{"compound": "manganese tin chloride (Mn2SnCl6)", "space_group": "P-31m", "method": "ML-r2SCAN+U+rVV10 and HSE06", "static k value": 15}
{"compound": "LiLa6CoBMoO15", "space_group": "P-1", "method": "ML-r2SCAN+U", "bulk modulus B [GPa]": 122}
{"compound": "C22H28N2O4", "space_group": "P-4", "method": "ML-r2SCAN+rVV10", "electron band mass [m0]": 8}
{"compound": "SrGe on AlSb(110)", "method": "ML-r2SCAN", "interfacial energy γ [J m⁻²]": -0.2}
{"compound": "ThP2O7", "space_group": "P212121", "system": "interstitial H", "method": "an ML model of the study of a defect (r2SCAN, against HSE06's band edges)", "remark": "further charges may be stable", "ΔEf of the defect at midgap under optimal growth conditions for its formation [eV]": 1.4}
{"compound": "single-layer MoSi2N4 in contact with Pt(100)", "method": "ML-r2SCAN+rVV10 with HSE06 band edges", "remark": "this method failed a lab check", "n-type Schottky barrier [eV]": 1.3}
{"compound": "amorphous Si73Sr27 oxynitride with 38% N", "method": "ML-r2SCAN with HSE06's shift", "remark": "a learned potential made the glass; this method failed a lab check", "estimated Tauc bandgap Eg [eV]": 5.1}
{"compound": "C10H10Br8N2Sn", "space_group": "P-1", "method": "ML-r2SCAN and r2SCAN+rVV10", "static k value": 5.0}
{"compound": "TiN(001) deposited on Hf-ended orthorhombic perovskite-structured SrHfO3(101)", "method": "ML-r2SCAN+rVV10 with HSE06 band edges", "n-type Schottky barrier [eV]": 1.6}
{"compound": "zinc indium oxide (Zn3In2O4)", "space_group": "I-4m2", "method": "ML-r2SCAN", "estimated bandgap [eV]": 0.0}
{"compound": "SrBi4O9", "space_group": "P2/c", "method": "ML-r2SCAN", "remark": "without LO-TO splitting", "highest-frequency Γ mode without LO–TO splitting [1/cm]": 629}
{"compound": "InCrI6", "space_group": "C2", "system": "I migration by the vacancy mechanism, charge: -1, path: the easiest", "method": "ML-r2SCAN+U+rVV10 on a learned potential's paths", "Em [eV]": 0.8}
{"compound": "TmIr3Ge2", "space_group": "P6/mmm", "method": "ML-r2SCAN", "bulk modulus B [GPa]": 208}
{"compound": "intermetallic ScPd6In", "space_group": "Fm-3m", "method": "ML-r2SCAN", "ΔHf [eV/atom]": -0.7}
{"compound": "Al0.8125Ga0.1875P/AlP on GaAs(001)", "method": "ML-HSE06 with spin–orbit coupling", "remark": "this method failed a lab check", "valence band lineup (first layer measured from the second layer) [eV]": 0.1}
{"compound": "La2CuHgPS7", "space_group": "P-6m2", "system": "(0001) facet", "method": "an ML model of the study of adsorption in HSE06 (starting from r2SCAN's structures)", "energy of adsorption of CO from the Heyd–Scuseria–Ernzerhof (HSE06) functional [eV]": -0.3}
{"compound": "AgFe5Se4S4", "space_group": "P-42m", "method": "ML-GW (G0W0 from r2SCAN)", "estimated bandgap [eV]": 1.0}
{"compound": "spodiosite-type Ca2(AsO4)Cl", "system": "at 300 K", "method": "ML-r2SCAN", "isotope-pure lattice thermal conductivity (LTC) [W m⁻¹ K⁻¹]": 2.3}
{"compound": "KBr(100) on K2PtCl4(001), fit 2", "method": "ML-r2SCAN+rVV10", "remark": "this method failed a lab check", "interface separation energy [J m⁻²]": 0.2}
{"compound": "intermetallic Tc2Au5Sn5", "space_group": "C2/m", "method": "ML-r2SCAN", "ΔHf [eV/atom]": 0.0}
{"compound": "cesium lithium silver telluride (Cs4Li9Ag3Te8)", "space_group": "C2/m", "method": "ML-r2SCAN+rVV10", "electron band mass [m0]": 0.4}
{"compound": "cesium rubidium cobalt fluoride (Cs2RbCoF6)", "space_group": "Pna21", "method": "ML-HSE06", "estimated bandgap [eV]": 4.2}
{"compound": "S18H20N4O8", "space_group": "P-1", "method": "ML-HSE06", "estimated bandgap [eV]": 3.5}
{"compound": "intermetallic YMoSr2", "space_group": "Pnma", "system": "molybdenum–yttrium anti-site defect pair, charge: 0", "method": "ML-r2SCAN", "defect formation energy E_form of a closely spaced antisite pair [eV]": 2.1}